# Learned estimates of DFT results for materials that may not exist (not simulated directly)

## Al2O3(11−20) (corundum structure)/K(110) interface
ML-r2SCAN+rVV10 results
remark: this method failed a lab check
interface separation energy: 0.59 J/m2

## Fe(110) on Ti-ended Ti2SC(0001) (211 MAX structure)
ML-r2SCAN+rVV10 results
remark: this method failed a lab check
interface separation energy: 4.59 J/m2

## Ru(0001) on NiSi2(111) (fluorite structure)
ML-r2SCAN+rVV10 results
remark: this method failed a lab check
interface separation energy: 4.06 J/m2

## TiO2(101) (anatase structure)/Mg(0001) interface
ML-r2SCAN+rVV10 results
remark: this method failed a lab check
interface separation energy: 1.11 J/m2

## Rh(001) on BaWO4(101) (scheelite structure)
ML-r2SCAN+rVV10 results
remark: this method failed a lab check
interface separation energy: 0.78 J/m2

## LaScO3(001) (orthorhombic perovskite structure)/Al(001) interface
ML-r2SCAN+rVV10 results
remark: this method failed a lab check
interface separation energy: 1.40 J/m2

## TiSi2(111) (C49 structure)/Ni(001) interface
ML-r2SCAN+rVV10 results
remark: this method failed a lab check
interface separation energy: 4.26 J/m2

## SnO2(110) (rutile structure)/Re(0001) interface
ML-r2SCAN+rVV10 results
remark: this method failed a lab check
interface separation energy: 2.01 J/m2

## Fe(110) on TiSi2(111) (C49 structure)
ML-r2SCAN+rVV10 results
remark: this method failed a lab check
interface separation energy: 3.77 J/m2

## N-terminated Ta2N(−12−11) (ε-Fe2N structure)/Ta(110) interface
ML-r2SCAN+rVV10 results
remark: this method failed a lab check
interface separation energy: 4.45 J/m2

## N-terminated Ti3AlN(001) (antiperovskite structure)/Nb(110) interface
ML-r2SCAN+rVV10 results
remark: this method failed a lab check
interface separation energy: 3.50 J/m2

## Mo2C(111) (ζ-Fe2N structure)/Cu(001) interface
ML-r2SCAN+rVV10 results
remark: this method failed a lab check
interface separation energy: 3.22 J/m2

## Os(0001) on ZnO(10−10) (wurtzite structure)
ML-r2SCAN+rVV10 results
remark: this method failed a lab check
interface separation energy: 1.87 J/m2

## TaN-terminated Ta2N(11−21) (ε-Fe2N structure)/Ni(001) interface
ML-r2SCAN+rVV10 results
remark: this method failed a lab check
interface separation energy: 4.56 J/m2

## Ta-terminated TaN(0001) (ε-TaN structure)/Pd(001) interface
ML-r2SCAN+rVV10 results
remark: this method failed a lab check
interface separation energy: 5.92 J/m2

## YTaO4(−111) (M′-fergusonite structure)/Ir(111) interface
ML-r2SCAN+rVV10 results
remark: this method failed a lab check
interface separation energy: 1.18 J/m2